Within ML-r2SCAN+rVV10, a-Si₀.₈₂Ca₀.₁₈O₀.₅₇₆N₀.₈₂₉ (remark: a learned potential made the glass) is found to have an E-modulus of 147 GPa.